Surrogate-model predictions

| Compound | Theory | Ideal work of separation (W_sep) [J/m^2] |
|---|---|---|
| Cmcm calcium sulfate (010)/Fm-3m sodium iodide (100) stack | estimated r2SCAN+rVV10 | 0.23 |